Estimated by a model fitted to DFT

- Al2O3, mobile interstitial Bi carrying total charge -1, corundum: ML-HSE06 energy barrier for diffusion (excluding formation) 1.26 eV
- SiC [P63mc], Re migration by the interstitial mechanism, 4H, charge +1: ML-predicted r2SCAN energy barrier for diffusion (excluding formation) 2.83 eV